We used a machine-learned model to estimate what the named method would give for every value below; these are not calculations or measurements. Some random noise has been added.

According to ML-r2SCAN, the interfacial segregation energy for the Sn_Si substitutional defect sitting between the Si0.6Ca0.4O1.16N0.29 film and the SiGe(001) surface (remark: an idealized interface; a learned potential made the glass) equals -0.2 eV.
In the ML-r2SCAN description of Se on the Si sublattice at the junction of PdSn and Si(111) (remark: an idealized interface), the segregation energy (dopant energy at the best interface site minus that inside the semiconductor) is -1.73 eV.
The table lists the ML-r2SCAN segregation energy (negative when the best interface site is more stable than a site inside the semiconductor) for a single B atom replacing Si at the boundary between Si(110) and a film of YPt2 (remark: an idealized interface) as about -1.18 eV.
The ML-r2SCAN prediction for the bulk-to-interface transfer energy (dopant energy at the best interface site minus that in the semiconductor) of the Ru_i defect at the junction of Pd and SiGe(110) (remark: an idealized interface) is -2.16 eV.
Q: What is the ML-r2SCAN dopant segregation energy (positive if the dopant prefers the semiconductor interior to every interface site) for B at an interstitial site at the interface of Nb3Ga2 on Si(110) (remark: an idealized interface)? A: -3.0 eV.
Estimated segregation energy per atom (most stable interface position minus a position inside the semiconductor) for the B interstitial at an interface site in the Mg/Si(001) stack (remark: an idealized interface) (ML-r2SCAN): -2.3 eV.
For a system consisting of a substitutional Mg atom where PtGe meets Si(001) (remark: an idealized interface), the ML-r2SCAN segregation energy per atom (most stable interface position minus a position inside the semiconductor) is -1.9 eV.
